Output of a DFT surrogate for real and hypothetical materials (not first-principles results):

Sc3Ru4Sb (Im-3m) / ML-DFT (r2SCAN) / ΔH_f: -0.6 eV per atom
Hf0.7Ta0.3O2.15/4H-SiC gate stack / ML-r2SCAN with hybrid band edges (remark: a learned potential made the glass; this method failed a lab check) / barrier height for electrons going from 4H-SiC to Hf0.7Ta0.3O2.15: 0.6 eV
B6Au5Zn (Cmmm) / ML-DFT (r2SCAN) / bulk elastic modulus: 149 GPa
Pd2Ta5W2O6 (0001) (P63/mmc) / ML-DFT (r2SCAN) / DFT-r2SCAN adsorption energy of atomic oxygen: 0.2 eV
Ba4InNbO8 (Cmmm), (100) surface / ML-DFT (r2SCAN) / valence band maximum below the vacuum level: 4.1 eV
AsBiSe3 (10-14) (R-3) / ML-r2SCAN+rVV10 / valence band maximum below the vacuum level: 5.2 eV
Sn3As2O9 (P63/m) / ML-HSE06+D3 / estimated band-gap energy: 3.9 eV
La2Rh4InTa3 (P-4m2) / ML-DFT (r2SCAN) / bulk elastic modulus: 143 GPa
Ti2AlN on ZnSe(001) / ML-r2SCAN with HSE06 band edges (remark: this method failed a lab check) / electron Schottky barrier: 0.8 eV
RaAc2Lu2O7 (Amm2) / ML-r2SCAN+U / estimated band-gap energy: 3.9 eV
PtP2 (Pa-3), (100) surface / ML-DFT (r2SCAN) / surface formation energy: 1.7 J m⁻²
Bi2ZnO4 (P4/ncc), O vacancy diffusion, ion charge: -2, path: the easiest / ML-HSE06 on a learned potential's paths / migration energy ΔE_m: 0.5 eV
GeSi2O6 (C2/c), Cl on O's site / ML-r2SCAN with HSE06 band edges (remark: further charges may be stable) / (-/0) acceptor level above the valence band: 4.5 eV
Ge(001) with an AuGa2 overlayer / ML-r2SCAN with HSE06 band edges (remark: this method failed a lab check) / electron Schottky barrier: 0.7 eV
Ca5Ga2As6 (Pbam), O substitutional on As / ML-hybrid DFT (HSE06) (remark: further charges may be stable) / (-/0) acceptor level above the valence band: 0.3 eV
C16H12F3SeO4Cr (P-1) / ML-r2SCAN+rVV10 / estimated band-gap energy: 2.5 eV